Estimates from a network trained on simulations for real and hypothetical materials (not first-principles results).

crystal; space group; system; method; remark; VBM depth below vacuum [eV]
Li2GaAlO4; R-3m; (01-12) surface, from the bulk band edges; ML-DFT-HSE06; -; 7.48
Mn2ZnBaF8; P2/m, monoclinic; (001) surface, from the bulk band edges; ML-DFT-HSE06; -; 6.36
CrV3O9; C2/c; (11-1) surface, from the bulk band edges; ML-DFT-HSE06; -; 9.27
β-zinc tetraborate; -; (110) surface, from the bulk band edges; ML-DFT-r2SCAN; -; 7.33
ordered Ge0.5Si0.5F3; Fm-3m, cubic; (110) surface, from the bulk band edges; ML-DFT-HSE06; -; 9.18
Ca3SbN; Pnma, orthorhombic; (011) surface, from the bulk band edges; ML-DFT-HSE06; -; 2.67
Y2RaBa3Sb2O12; C2/m, monoclinic; (001) surface, from the bulk band edges; ML-DFT-HSE06; -; 5.03
Tm3Gd3Sb2O6; C2/m, monoclinic; (100) surface, from the bulk band edges; ML-DFT-r2SCAN; 4f levels left out; 2.58
AgP3S6; P2/c; (100) surface, from the bulk band edges; ML-DFT-HSE06; -; 6.36
Mn2Sr3O6; I4/mmm, tetragonal; (114) surface, from the bulk band edges; ML-DFT-HSE06; -; 4.53
ordered In0.25Ga0.75As; Pmn2_1, orthorhombic; (211) surface, from the bulk band edges; ML-r2SCAN+rVV10; -; 5.02
VAl8Nb7O32; P2_1/c, monoclinic; (100) surface, from the bulk band edges; ML-DFT-HSE06; -; 9.04
BeSiAsP; I212121; (011) surface, from the bulk band edges; ML-DFT-HSE06; -; 5.22
UCsSe2F; P2_1/m, monoclinic; (10-2) surface, from the bulk band edges; ML-DFT-r2SCAN; -; 4.20
BeGeN2; P21/c; (010) surface, from the bulk band edges; ML-DFT-r2SCAN; -; 6.30
bismuth indate; C2/c, monoclinic; (21-1) surface, from the bulk band edges; ML-DFT-HSE06; -; 6.77
NiCuTl2F6; P4/mmm, tetragonal; (114) surface, from the bulk band edges; ML-r2SCAN+U; -; 5.97
Yb2(C2O4)(HPO3)2·4H2O; P-1, triclinic; (01-1) surface, from the bulk band edges; ML-DFT-HSE06; -; 8.79
TiCl2F; Cmcm, orthorhombic; (130) surface, from the bulk band edges; ML-r2SCAN+U; -; 6.45
Al3AsS3; Pm; (010) surface, from the bulk band edges; ML-r2SCAN+rVV10; -; 6.01
NiBa2O4; Pnma, orthorhombic; (001) surface, from the bulk band edges; ML-r2SCAN+U; -; 3.83
Zr3GeO8; I-42m, tetragonal; (102) surface, from the bulk band edges; ML-DFT-r2SCAN; -; 7.20
CuWO4; C2; (001) surface, from the bulk band edges; ML-DFT-r2SCAN; -; 7.43
tin monosulfide; Pnma, orthorhombic; (101) surface, from the bulk band edges; ML-r2SCAN+rVV10; -; 4.75